# Estimates from a network trained on simulations (not calculations)

monoclinic NiCo3SrAs12 (space group C2) by ML-r²SCAN -> plasma frequency 1.67 eV
triclinic Na6SeS5 (space group P-1), Se–Na antisite pair, charge: 0 by ML-r2SCAN+rVV10 -> energy to exchange two nearby atoms 2.36 eV
Y6Ta3Al6O23 (space group P-1) by ML-HSE06 -> electronic permittivity 4.43
tetragonal As6Rh10Se13 (space group I4/mmm) by ML-r2SCAN+rVV10 -> energy of formation -0.49 eV per atom
Sb0.26Se0.35S0.39 glass by ML-r2SCAN+D3 (remark: a learned potential made the glass) -> formation energy -0.06 eV/atom
tetragonal Ga2Tc6Y (space group I4/mmm) by ML-r2SCAN+rVV10 -> predicted band gap 0.00 eV
monoclinic Tb2ZnSiSnRh (space group Cm) by ML-r²SCAN -> bulk modulus 97 GPa
Ruddlesden-Popper Al2Ho2SrO7, Al-on-Ho antisite defect (Al_Ho) by ML-r2SCAN with HSE06 band edges (remark: further charges may be stable; 4f levels left out) -> transition level above valence band (+1/0) 0.71 eV